Predictions of a model fitted to DFT for materials that may not exist (not first-principles results).

* BaMnAuSb2 in P4/nmm, (100) surface: ML-r²SCAN+rVV10 surface energy per unit area 0.77 J m-2
* tetragonal C5P4 (101) surface in I-4, #82: ML-r2SCAN meta-GGA surface energy per unit area 2.19 J m-2
* tetragonal AgInTe3Zn (114) surface in I-42d, #122: ML-r2SCAN meta-GGA surface energy per unit area 0.33 J m-2
* monoclinic AlMoO3 (130) surface in C2, #5: ML-r²SCAN+rVV10 surface energy per unit area 1.90 J m-2
* rhombohedral BiSn4 (01-18) surface in R-3m, #166: ML-r2SCAN meta-GGA surface energy per unit area 0.40 J m-2
* AlRh6B3 in Cmc21, (310) surface: ML-r2SCAN meta-GGA surface energy per unit area 2.06 J m-2
* ZnTe in Pm-3m, (111) surface: ML-r²SCAN+rVV10 surface energy per unit area 0.18 J m-2
* monoclinic InLaMgSb (011) surface in P21/m, #11: ML-r²SCAN+rVV10 surface energy per unit area 0.83 J m-2